| Compound | Theory | Remark | Schottky barrier Φ_n [eV] |
|---|---|---|---|
| SiGe(110) contacted by YB2 | ML-r2SCAN with HSE06 band edges | this method failed a lab check | 0.69 |
| GaN(0001) contacted by Ti3Pd5 | ML-r2SCAN with HSE06 band edges | this method failed a lab check | 0.56 |
| YRh5 on AlGaAs2(001) | ML-r2SCAN with HSE06 band edges | this method failed a lab check | 0.83 |
| Nb2AlC on GaN(000-1) | ML-r2SCAN with HSE06 band edges | this method failed a lab check | 0.90 |
| c-BN(001) contacted by Sn | ML-r2SCAN with HSE06 band edges | this method failed a lab check | 3.26 |
| TaCr2 on GaP(110) | ML-r2SCAN with HSE06 band edges | this method failed a lab check | 1.10 |
| H-terminated diamond(111) contacted by WSi2 | ML-r2SCAN with HSE06 band edges | this method failed a lab check | 4.86 |
| F-terminated diamond(111) contacted by Au2Ga | ML-r2SCAN with HSE06 band edges | this method failed a lab check | 0.95 |
| GaN(10-10) contacted by Nb3Pb | ML-r2SCAN with HSE06 band edges | this method failed a lab check | 0.92 |
| ZnO(0001) contacted by CaBi2 | ML-r2SCAN with HSE06 band edges | this method failed a lab check | -0.41 |
| InGaP2(110) contacted by Hf2Ga3 | ML-r2SCAN with HSE06 band edges | this method failed a lab check | 0.76 |
| GaSb(100) contacted by NbNi3 | ML-r2SCAN with HSE06 band edges | this method failed a lab check | 0.41 |
| Ge(110) contacted by TiB2 | ML-r2SCAN with HSE06 band edges | this method failed a lab check | 0.48 |
| Si(100) contacted by ErPt2 | ML-r2SCAN with HSE06 band edges | this method failed a lab check; 4f levels left out | 0.50 |
| GaN(000-1) contacted by Ni2B | ML-r2SCAN with HSE06 band edges | this method failed a lab check | 0.61 |
| AlN(0001) contacted by Ni2Ge | ML-r2SCAN with HSE06 band edges | this method failed a lab check | 2.49 |
| diamond(110) contacted by ReSi | ML-r2SCAN with HSE06 band edges | this method failed a lab check | 4.52 |
| AlSb(001) contacted by RuB2 | ML-r2SCAN with HSE06 band edges | this method failed a lab check | 0.89 |
| c-BN(110) contacted by PtPb4 | ML-r2SCAN with HSE06 band edges | this method failed a lab check | 2.06 |
| β-Ga2O3(001) contacted by RuSb | ML-r2SCAN with HSE06 band edges | this method failed a lab check | 1.03 |
| Ge(100) contacted by NbGa3 | ML-r2SCAN with HSE06 band edges | this method failed a lab check | 0.54 |
| Hf3Ge2 on CdS(10-10) | ML-r2SCAN with HSE06 band edges | this method failed a lab check | 0.04 |
| 6H-SiC(000-1) contacted by Ni2In3 | ML-r2SCAN with HSE06 band edges | this method failed a lab check | 1.32 |
| O-terminated diamond(111) contacted by Y2C | ML-r2SCAN with HSE06 band edges | this method failed a lab check | 4.10 |